Estimated by a model fitted to DFT

compound  space group  case  theory  remark  (-1/+1) transition level above the valence band [eV]
HfO2  Pca21  interstitial Be next to interstitial H  surrogate DFT-HSE06  shallow levels aren't counted  4.59